Machine-learning estimates, not calculations

P4/mmm TiAl(110)/P6/mmm TaB2(10-11) interface
functional: ML-r2SCAN+rVV10
work of separation: 3.44 J/m²

Rh(111) on Li2SiO3(100) (lithium metasilicate structure)
functional: ML-r2SCAN+rVV10
remark: this method failed a lab check: a work of adhesion's change between two substrates
work of separation: 0.67 J/m²